Neural-network predictions for real and hypothetical materials (not first-principles results).

We ran ML-r²SCAN+rVV10 on AmBrCl (space group Pnma) and found that its ΔH_f (incl. SOC) is -2.29 eV/atom.